{"formula": "TlCaHfF7", "sg": "#63", "xc": "ML-DFT-HSE06", "predicted energy gap [eV]": 6.79}